Estimates, from a fitted model

# ML-estimated direct gap [eV]; ML-estimated band gap [eV]; ML-estimated volume per atom [Å³]
MnHfN₂ is 1.82 1.6 11.32
Sb₀.₅₇Hf₀.₄₃N₀.₅O₁.₅ (P2₁/c, monoclinic) is 3.47 2.9 16.26
RbSe is 2.29 1.9 39.7
Ge₀.₉Sn₀.₁S is 1.54 1.5 21.6
GaGeO₃ (R-3, rhombohedral) is 4.94 4.3 11.96
Sn₀.₉₆In₀.₀₄S is 1.26 1.1 24.7
CoI₃ is 1.47 1.8 33.9
SbSeF is 2.38 2.0 22.5